According to ML-r2SCAN, tetragonal WIr4Tl (space group I4/mmm) has an unscreened plasma frequency of 4.2 eV.

According to ML-r2SCAN, rhombohedral Al2VTe4 (space group R-3m) (remark: without LO-TO splitting) has a top zone-centre optical mode of 391 cm-1.

According to ML-r²SCAN+rVV10, amorphous SiC:H (35 at.% Si, 56 at.% C and 9 at.% H, 2.440 g/cc) (remark: a learned potential made the glass) has an E-modulus of 213 GPa.

According to ML-r2SCAN, the (0 1 0) face of orthorhombic Hf2YBaN (space group Cmcm) has a H adsorption energy (r2SCAN) of -0.8 eV.

At the ML-r2SCAN level, the (3 1 1) face of cubic TaCr4Ga (space group F-43m) shows an E_surf of 3.1 J/m².

According to ML-r²SCAN+rVV10 with HSE06 band edges, SnSe monolayer in contact with Mg(0001) (remark: this method failed a lab check) has an n-type SBH of 0.5 eV.

According to ML-r2SCAN, W5B4Ni3 (space group P-6m2) has an estimated band gap Eg of 0.0 eV.

According to ML-r²SCAN with HSE06's shift, amorphous Ge38Se38Te20S4 (remark: a learned potential made the glass; this method failed a lab check) has an estimated Tauc gap of 0.9 eV.

According to ML-r2SCAN, LiBi2S3Cl (space group Cmc21) (remark: without LO-TO splitting) has a top zone-centre optical mode of 372 cm-1.

According to ML-r²SCAN+rVV10 with HSE06 band edges, Fd-3m ZnGa2O4(111) on F-43m BiAs(110) has a valence band offset Ev(film) − Ev(substrate) of -2.8 eV.

According to ML-PBEsol + SOC, tetragonal Ac2CrH6 (space group I4/mmm) has an electron-phonon resistivity at 300 K of 58 μΩ·cm.

According to ML-r²SCAN+rVV10, orthorhombic Ge2TeS (space group Pmc21) (remark: without LO-TO splitting) has a top zone-centre optical mode of 272 cm-1.

At the ML-PBEsol level, tetragonal Pa4O5 (space group P42/nmc) shows a formation enthalpy of -2.8 eV per atom.

At the ML-HSE06 level, Mg incorporated on the Ga sublattice in monoclinic Cu2InGaTe2Se2 (space group C2) (remark: further charges may be stable) shows a (0/−) acceptor level above the valence band of 0.0 eV.

At the ML-r2SCAN level, a single S ↔ O site swap in tetragonal Zn5OS4 (space group I4/mmm) (charge: 0) shows an E_f (close antisite pair) of 0.5 eV.

According to ML-r²SCAN with HSE06 band edges, a film of TaAl3 on AlGaSb2(001) (remark: this method failed a lab check) has an n-type SBH of 0.4 eV.

At the ML-r²SCAN+rVV10 with HSE06 band edges level, Fd-3m ZnGa2O4(110) on R-3m Sb2Te3(0001) shows a valence band offset Ev(film) − Ev(substrate) of -3.2 eV.

At the ML-r2SCAN level, tetragonal Cs2KTaPo4 (space group I-42m) shows an isotopically pure average lattice thermal conductivity at 300 K (r2SCAN, BTE) of 0.27 W/mK.

At the ML-HSE06 level, tetragonal Cu2CdSnTe4 (space group P-42m) shows an estimated band gap Eg of 0.3 eV.

At the ML-r2SCAN level, rhombohedral Zr3TaCo8 (space group R3m) shows a formation enthalpy of -0.2 eV per atom.

At the ML-r2SCAN level, the (0 1 0) face of monoclinic HgAl2SiO6 (space group P21/c) shows an ionisation energy of 7.1 eV.

According to ML-r²SCAN+U, triclinic H2Se4O9 (space group P1) has a compression modulus of 20 GPa.

At the ML-r2SCAN level, tetragonal TiZrC2 (space group P4/mmm) shows an electron-phonon resistivity at 300 K of 16 μΩ·cm.

According to ML-r2SCAN, the (1 0 0) face of cubic ScTi3N3 (space group Pm-3m) has an electron work function of 2.9 eV.